Estimated by a model fitted to DFT

ML-predicted r²SCAN predicts that Si-vacancy-assisted migration of Si-site Cd in 3C-silicon carbide (q=-2) has a migration barrier of 3.96 eV.

estimated HSE gives a Be(Zn)-Sb(Zn) pair in zincblende zinc(II) selenide an association energy (energy released on pairing) for (Be(Zn)–Sb(Zn))^0 formed from Be(Zn)^0 + Sb(Zn)^0 of 0.2 eV.

ML-estimated HSE predicts that a Ti(Ga)-H(i) pair in zincblende gallium(III) arsenide (remark: shallow levels aren't counted) has a (+/2+) charge transition level above the VBM of 0.24 eV.

ML-HSE gives a Cu(i)-K(i) pair in monoclinic hafnium dioxide (remark: shallow levels aren't counted) a (0/2+) charge transition level above the VBM of 4.53 eV.